Learned estimates of DFT results for known or invented materials (not calculations):

We ran ML-r2SCAN meta-GGA on C19H18O3 (P-1) and found that its Debye temperature of the mean phonon frequency is 2153 K.